Estimates, from a fitted model

ML-estimated Debye temperature θ_D [kelvin]:
VFe2 is 494
LiNiAs is 307
Cs₃Fe₁.₉₅Rh₀.₀₅F₉ is 200
LaCu₂O₂ is 295
ErZr₂Si₂ is 390
La₅AgAu₃ is 152
NbTaTiMgZr is 256
SrSiAs is 294
Ca3Nb4Cr3As7 is 303
WO₆ is 207
In₂Ir is 242
TiNi₂Si is 373
AuZnNiPdPt is 258
HoMoAs is 306
Sm₂Cr₂C₃ is 386
Nd₂Ni₁.₉₄Pt₀.₉₂Ga₀.₀₈ is 215
BaAs₁₃ (Fm3̄c, #226) is 226
ErAlCu₄ is 330
CaZn3Pd4P is 265
Fe3SnN is 365
PrIrPO is 300
Ti₅C₂Ir₀.₀₅Al₀.₉₅ is 624
Na₃O is 287
Zr₀.₉₉S₀.₀₁ is 280
SeFeSb is 407
Mo₂W (P6₃/mmc, #194) is 421
YbCu₁.₂Ga₁₀.₈ is 276
HfTa2In4 is 270
YV2Mo (Im-3m) is 284
Nb₀.₅₆Ru₁.₄₄ is 417
SrCr₂P₂ is 345
LiGaBiO₄ is 351